| formula | space group | theory | refractive index at a wavelength of 589 nm |
|---|---|---|---|
| CsRbVSe3 | C2/m | ML-r²SCAN+rVV10 shifted to the HSE06 gap | 2.36 |
| tin lead fluoride (SnPb₃F₁₆) | Pbam | ML-r²SCAN shifted to the HSE06 gap | 1.62 |
| γ-Ba₄Ta₂O₉ | P6₃/m | ML-r²SCAN shifted to the HSE06 gap | 1.93 |
| ordered In₀.₂₅Ga₀.₇₅Se | P6₃mc | ML-r²SCAN+rVV10 shifted to the HSE06 gap | 2.97 |
| Ba₃MnO₂(BO₃)₂ | Pmc2₁ | ML-r²SCAN shifted to the HSE06 gap | 1.99 |
| Na₃Zn₂SbO₆ | C2/m | ML-r²SCAN shifted to the HSE06 gap | 1.82 |
| Cs₄Ba₄Te₃SeS₄ | P2₁/c | ML-r²SCAN+rVV10 shifted to the HSE06 gap | 2.40 |
| Te₃SeF₅ | Pmn2₁ | ML-r²SCAN+U shifted to the HSE06 gap | 2.67 |
| AlIn2IrO6 | R3 | ML-r²SCAN+U shifted to the HSE06 gap | 2.26 |
| strontium silver fluoride (Sr₂AgF₆) | Cmce | ML-r²SCAN shifted to the HSE06 gap | 1.54 |
| Cs2HAl3F12 | R-3m | ML-r²SCAN shifted to the HSE06 gap | 1.41 |
| CeYLuCdIn₂Cl₁₂ | P1̄ | ML-r²SCAN+rVV10 shifted to the HSE06 gap | 1.88 |
| gold gallium hydride (AuGaH₅) | C2/c | ML-r²SCAN+rVV10 shifted to the HSE06 gap | 2.42 |
| cesium thallium yttrium oxide (Cs₂TlYO₄) | I4̄ | ML-r²SCAN shifted to the HSE06 gap | 1.96 |
| Co₃B₇O₁₃I | P2₁2₁2 | ML-r²SCAN+U shifted to the HSE06 gap | 1.84 |
| Ca₄As₂S | I4̄2d | ML-r²SCAN shifted to the HSE06 gap | 3.06 |